Cu3VTe2Se2 (Cmm2, #35); ML-r2SCAN+rVV10; ZPVE 30.1 meV/atom
Ag2MgSiTe4 (I-4, #82); ML-r2SCAN+rVV10; ZPVE 25.7 meV/atom
CuPdRhS4 (Imma, #74); ML-r²SCAN; ZPVE 45.1 meV/atom
Rb2CaInF7 (Pnma, #62); ML-r2SCAN+U; ZPVE 38.7 meV/atom
SnGe2Si (I-42d, #122); ML-r²SCAN; ZPVE 38.0 meV/atom
NaSr5GeSe5 (Pm); ML-r²SCAN; ZPVE 21.9 meV/atom
YS(SH) (Cmc2_1, #36); ML-r2SCAN+U+rVV10; ZPVE 82 meV/atom
CdZnSe2 (I-42d, #122); ML-r2SCAN+rVV10; ZPVE 26.0 meV/atom
SrMgP2O7 (P-1, #2); ML-r²SCAN; ZPVE 91 meV/atom
TiRuSO6 (P312); ML-r²SCAN; ZPVE 83 meV/atom
Cu2GeSnTe4 (Pm, #6); ML-r2SCAN+rVV10; ZPVE 20.3 meV/atom
PdCo3 (Cmmm); ML-r²SCAN; ZPVE 34.4 meV/atom
MgGeO2 (P1, #1); ML-r2SCAN+U; ZPVE 65.0 meV/atom
Ca2YTaN4 (Pmn2_1, #31); ML-r²SCAN; ZPVE 64.6 meV/atom
kuksite (Pb3Zn3(TeO6)(PO4)2); ML-r²SCAN; ZPVE 70.5 meV/atom
ZnSiSnS3O2 (P2_1/c, #14); ML-r²SCAN; ZPVE 58.4 meV/atom
Ca3Br4N2O18 (P2, #3); ML-r²SCAN; ZPVE 80 meV/atom
LaAgOSe (P4/nmm, #129); ML-r²SCAN; ZPVE 32.1 meV/atom
RhIn3 (P42/mnm); ML-r²SCAN; ZPVE 21.4 meV/atom
YRh2Si2 (I4/mmm); ML-r²SCAN; ZPVE 43.4 meV/atom
SrGa4O7 (C2/c, #15); ML-r²SCAN; ZPVE 68.2 meV/atom
Fe6Si2B (P-62m, #189); ML-r²SCAN; ZPVE 51.8 meV/atom
Cs12Na3Ga2Sb7 (P6_3/mmc, #194); ML-r2SCAN+rVV10; ZPVE 14.5 meV/atom
SrCu2As2 (I4/mmm, #139); ML-r²SCAN; ZPVE 23.1 meV/atom